- Ba₄Mg₂ZrZnSb₆ in P1: ML-r²SCAN and r²SCAN+rVV10 ionic dielectric constant ε_ion 7.3
- NaAlCa2S6 in Fmm2: ML-r²SCAN ionic dielectric constant ε_ion 5.3
- NaFeMo2O8 in P-3m1: ML-r²SCAN+U and HSE06 ionic dielectric constant ε_ion 6.3
- MgMoF6 in R-3: ML-r²SCAN+U and HSE06 ionic dielectric constant ε_ion 3.04
- K₂LiBe₂F₇ in P4̄2₁m: ML-r²SCAN ionic dielectric constant ε_ion 3.17
- In2Te2S in Cc: ML-r²SCAN and HSE06 ionic dielectric constant ε_ion 4.28
- sodium plumbite (Na₂PbO₂) in P1̄: ML-r²SCAN ionic dielectric constant ε_ion 5.2
- CsLaZnSe₃ in Cmcm: ML-r²SCAN and r²SCAN+rVV10 ionic dielectric constant ε_ion 5.6
- CaMgAl₃O₈ in P1̄: ML-r²SCAN+U ionic dielectric constant ε_ion 5.7
- RbAuS in Cmcm: ML-r²SCAN and r²SCAN+rVV10 ionic dielectric constant ε_ion 2.88
- AgZn₂GdO₄ in I4̄2m: ML-r²SCAN ionic dielectric constant ε_ion 8.0
- CaVZn₄N₅ in P3₁: ML-r²SCAN ionic dielectric constant ε_ion 11.0
- Hf₂Sn₂PdO₈ in P6̄m2: ML-r²SCAN ionic dielectric constant ε_ion 12.1
- Pb2YNbO6 in I4/m: ML-r²SCAN ionic dielectric constant ε_ion 122
- Ca₂SiTe₂O₂ in P1̄: ML-r²SCAN and r²SCAN+rVV10 ionic dielectric constant ε_ion 7.4
- Ca₆LuIn(BO₃)₆ in Cmc2₁: ML-r²SCAN ionic dielectric constant ε_ion 8.3